Surrogate-model predictions for possibly hypothetical materials (not first-principles results):

Formula; Method; Remark; Schottky barrier to the conduction band [eV]
ZrSiTe/ML BiOCl; ML-r2SCAN+rVV10 with HSE06 band edges; this method failed a lab check; 0.2
HfSiS/ML MoSSe (S side down); ML-r2SCAN+rVV10 with HSE06 band edges; this method failed a lab check; 0.5